Machine-learning estimates, not calculations

crystal  space group  case  method  remark  result
alpha-Al2O3  R-3c  complex of substitutional niobium on the aluminum sublattice and zinc on the aluminum site  ML-HSE06  shallow levels aren't counted  E(0/-1) − E_VBM 5.58 eV
4H-SiC  -  Ag_C-Ni_C pair  surrogate HSE06  -  binding energy at E_F = the conduction band's bottom -0.34 eV
monoclinic HfO2  P21/c  N_i-Na_i complex  ML-estimated HSE06  -  pair binding energy for a Fermi level at the host's own trapped hole's level -0.19 eV